# Surrogate-model predictions for known or invented materials (not calculations)

Calculations on Cu2Nb3O10 (P2_1/c, #14) with ML-r²SCAN yield a bulk modulus of 170 GPa.

With ML-r²SCAN, we obtain for the point defect V_Hf (q = 0) in Hf3Li2 (Pnma, #62) (Hf-rich conditions) a formation energy of 2.2 eV.

With ML-r²SCAN, we obtain for LaY2Ag3Pb3 (P6/mmm, #191) a bulk modulus of 67 GPa.

With ML-r2SCAN+rVV10, we obtain for a (31-1)-oriented surface of YBi15F48 (Cm, #8) a surface energy of 0.5 J/m².

Calculations on ZnNiCr4O8 (Pnnm, #58) with ML-r2SCAN+U (remark: without LO-TO splitting) yield a highest zone-center phonon frequency of 707 cm⁻¹.

With ML-HSE, we obtain for a (100)-oriented surface of La(OH)S (P2_1/m, #11) (from the bulk band edges) an ionization potential of 5.6 eV.

Calculations on a BiY electrode on a-ZrO2 with ML-r²SCAN (remark: a learned potential made the glass) yield a unrelaxed work of separation of 2.1 J/m².

With ML-r2SCAN+rVV10, we obtain for Ba2Nb5O9(001) [P4/mmm] grown on LaSeF(10-12) [P6_3/mmc] (remark: this method failed a lab check) a work of separation of 1.2 J/m².

With ML-HSE06 + spin-orbit coupling, we obtain for In0.5Al0.5As0.0625P0.9375/Al0.8125Ga0.1875As0.875P0.125 on Al0.6875Ga0.3125As(001) (remark: this method failed a lab check) a hole barrier from the first layer into the second of -0.2 eV.

With ML-r2SCAN with HSE06 band edges, we obtain for Ti3Cu4/Ge(111) (remark: this method failed a lab check) an electron barrier of 0.5 eV.

With an ML model of a dielectric-dependent hybrid + spin-orbit coupling, we obtain for β-Al0.25In0.25Ga1.5O3/β-AlGaO3 on β-Ga2O3(−201) (remark: this method failed a lab check) an electron barrier from the first layer into the second of 0.7 eV.

Calculations on SrRh2As2O7 (R32, #155) with ML-r²SCAN yield an electronic permittivity of 5.0.

With ML-r2SCAN+rVV10 with HSE06 band edges, we obtain for the point defect F_Se in hafnium triselenide (HfSe3) (P2_1/m, #11) (defect formation energy minimized over growth conditions) (remark: further charges may be stable) a formation energy with Fermi level in mid gap of 1.4 eV.

With ML-r2SCAN+rVV10, we obtain for Na2BiInSe4 (P2/m, #10) a mean electron effective mass of 0.3 electron masses.

With ML-r²SCAN, we obtain for Mg3Co2Sn9Sb4O20 (Cc, #9) an electronic permittivity by r2SCAN of 5.8.

With ML-r2SCAN+rVV10 with HSE06 band edges, we obtain for P63mc CdSe(10-10) on C2/m Ga4GeO8(001) a valence offset (film less substrate) of 2.4 eV.

Calculations on Ba2ThMg6Cd2Sb8 (C2/m, #12) with ML-r2SCAN+rVV10 yield a mean lattice thermal conductivity with one isotope of each element at 300 K by the Boltzmann equation in r2SCAN of 1.2 W/(m K).

With ML-r2SCAN+rVV10, we obtain for TaB2(0001) [P6/mmm] grown on V2AlC(0001) [P6_3/mmc] (remark: this method failed a lab check) a work of separation of 6.7 J/m².

With ML-r2SCAN+rVV10 with HSE06 band edges, we obtain for the SrF2(110) [Fm-3m]/InAs(110) [F-43m] interface a valence offset (film less substrate) of -5.3 eV.

Calculations on amorphous As23Sb21S56 with ML-r2SCAN+rVV10 (remark: a learned potential made the glass) yield a Young's modulus of 17 GPa.

Calculations on dilute-limit Al incorporation in calcium (Ca) (Im-3m, #229) with ML-r²SCAN yield a heat of solution from its element of 0.0 eV.

With ML-r2SCAN+rVV10, we obtain for In7Cl9 (Pa-3, #205) a hole mass of 1.7 m_e.

With ML-r2SCAN+rVV10, we obtain for Ti2AlC(0001) [P6_3/mmc] grown on CuAl(001) [C2/m] (remark: this method failed a lab check) a work of separation of 3.9 J/m².

Calculations on a (201)-oriented surface of BaBiBSe4 (C2/m, #12) with ML-r²SCAN yield a surface energy of 0.2 J/m².